Learned estimates of DFT results for real and hypothetical materials (not first-principles results).

ZnBe4O5 [Cm], (010) surface
functional: ML-DFT-r2SCAN
ionization energy: 6.43 eV